Output of a DFT surrogate (not calculations):

| formula | space group | functional | states at the Fermi level [per eV per atom] |
|---|---|---|---|
| trigonal Ba2GeSn6 | P-3m1, No. 164 | ML-r²SCAN | 0.401 |
| orthorhombic NbW2CoB3 | Cmcm, No. 63 | ML-r²SCAN | 0.365 |
| monoclinic MgMnSc | P21/m, No. 11 | ML-r²SCAN | 0.657 |
| hexagonal Ca3IrAl3Ga2 | P-62m, No. 189 | ML-r²SCAN | 0.702 |